Estimates, from a fitted model

Columns: ML-estimated direct gap [electron volts]; ML-estimated static dielectric constant; ML-estimated energy of formation [eV/atom]; ML-estimated high-frequency relative permittivity; ML-estimated Debye temperature θ_D [K]
PrGe6N9 [Cmcm, no. 63], 3.89, 14, -0.39, 5.1, 524
Cs2AgBiCl3.1I2.9, 2.56, 12, -1.2, 4.8, 134
NdIO, 4.46, 12, -3.0, 4.6, 203
Cs2AgTb0.5Sb0.5Cl6 [Fm-3m, no. 225], 3.70, 10, -1.8, 3.6, 169
CaBrF5, 5.55, 5.3, -2.2, 2.2, 225
Ba3SiBr2, 0.89, 15, -1.6, 7.5, 171
NbCu3S3.6Al0.4, 2.57, 7.2, -0.72, 6.3, 301
Rb2BeZnCr2Se6, 1.95, 9, -1.0, 5.5, 211
BaHoCuSe3, 2.14, 14, -1.8, 6.4, 222
Na0.8K0.2SnAs, 0.67, 15, -0.39, 10, 224
Mn2Ga2Se5, 1.35, 13, -0.78, 7.7, 210
Rb2AgBiI5.34Br0.66, 2.06, 13, -0.9, 5.4, 121
Sn0.76Ge0.24S [Pnma, no. 62], 1.34, 27, -0.50, 12, 229
Li2Ta4O11, 4.42, 30, -3.0, 4.5, 415
Mo0.99Re0.01Se2, 1.45, 14, -0.79, 14, 252
P6Se11S2, 2.26, 8, -0.17, 6.4, 156
CsBi2Br7, 2.97, 14, -1.0, 4.6, 107
ordered KSe0.5S1.5, 2.70, 7.3, -0.8, 4.0, 194
LaAlS3, 2.84, 21, -1.9, 6.9, 342
CoPbTa, 1.52, 32, -0.02, 20, 286
Rb3Bi2Cl9, 3.76, 12, -1.6, 3.4, 157
Al1.6Ga0.4O3, 7.51, 10, -3.2, 3.1, 837
NaYMgWO6, 4.55, 18, -2.9, 3.9, 469
Ag2Si2S5, 3.28, 7.7, -0.63, 5.1, 218
Sn0.9In0.1Se [Pnma, no. 62], 0.91, 48, -0.44, 16, 189
As2H18C3N3Cl9, 4.75, 5.4, -0.50, 2.8, 231
Si0.06Ge0.9Sn0.0308Ti0.0092, 0.72, 18, 0.00, 17, 341
DyZnCuSe3, 1.99, 14, -1.2, 7.3, 227
LaH6C2TeBr3 [Pnma, no. 62], 2.90, 6.3, -0.67, 3.8, 168
GeS7Y4, 2.53, 16, -2.0, 6.7, 329
BaAl2SiS6, 4.22, 11, -1.5, 4.7, 310
Ge0.8Sn0.2S, 1.47, 27, -0.39, 11, 253